Estimates for ideal, clean interfaces

formula  theory  remark  work of separation [J/m²]
Im-3m V(100) on P63/mmc AuSn(10-10)  ML-predicted r²SCAN+rVV10  -  3.18
cubic Nb3Al2C(110) on a cubic CdS(110) substrate  ML-predicted r²SCAN+rVV10  this method failed a lab check: work of separation  1.98
orthorhombic HfSi(110) on a hexagonal Ru(0001) substrate  ML-predicted r²SCAN+rVV10  -  4.1
Hf(0001) bonded to N-terminated δ-MoN-structured MoN(11−20)  ML-predicted r²SCAN+rVV10  this method has passed no lab check, and failed one on pairs that react  4.54